According to ML-HSE06, Cu6 Mn7 O20 Sb2 Ti1 [C2/c] has a high-frequency dielectric constant of 4.73. According to ML-r²SCAN+rVV10, Bi–Te–Ge–O glass (18.2 at.% Bi, 16.7 at.% Te, 1.5 at.% Ge and 63.6 at.% O) (remark: a learned potential made the glass) has a per-atom formation energy of -1.26 eV atom⁻¹. According to ML-r²SCAN+rVV10, amorphous Mo65Mg35 oxide (remark: a learned potential made the glass) has a per-atom formation energy of -2.49 eV atom⁻¹. According to ML-r2SCAN, amorphous Si93Mg7 oxide (remark: a learned potential made the glass) has a ΔE_form of -2.91 eV atom⁻¹. According to ML-r²SCAN+rVV10, amorphous Y50Zr37Co13 oxynitride with 49% N (remark: a learned potential made the glass) has a mass density ρ_m of 5.32 g/cm³. At the ML-r²SCAN+rVV10 level, Ba1 Ca2 S3 [P-3m1] (remark: without LO-TO splitting) shows a highest phonon wavenumber at q = 0 (without LO–TO splitting) of 305 1/cm. At the ML-r²SCAN+rVV10 with HSE06 band edges level, the cubic AlP(111)A/α-CaF2(111) heterointerface shows a VBO (film − the substrate) of 5.81 eV. According to ML-HSE06, VO2F·H2O [P1] has an estimated bandgap of 3.63 eV. According to ML-r²SCAN+rVV10 with HSE06 band edges, an In_Cd center in Cd3 Mg2 Se5 [I-4m2] (defect formation energy minimized over growth conditions) (remark: further charges may be stable) has an E_form (E_F at midgap) of -0.36 eV. At the ML-r²SCAN+U level, Ca2 Fe3 Ni1 O24 P6 [Cm] shows an estimated bandgap of 0.17 eV. According to ML-r2SCAN, F6 Mg1 Rb1 Rh1 [P312] has a high-frequency dielectric constant of 2.18. At the ML model of a dielectric-dependent hybrid + spin-orbit coupling level, the junction between LaAl0.75Sc0.25O3 and PbSn0.5Ti0.5O3 on a (001) SrSnO3 substrate (remark: this method failed a lab check) shows a CBO (second layer − the first layer) of -1.83 eV.